Rb2PdU3O11 (R-3c); ML-r2SCAN+U; electron density of states mass 16.9 m_e
O2FePd (P4/mmm); ML-r2SCAN; lowest plasma frequency 0.73 eV
R-3m B(01-12) on Fm-3m KH(100), fit 2; ML-r2SCAN+rVV10; interface dipole 3.71 eV
P2Ir12Ge7 (P-3); ML-r2SCAN; cohesive energy with spin-orbit coupling 5.45 eV/atom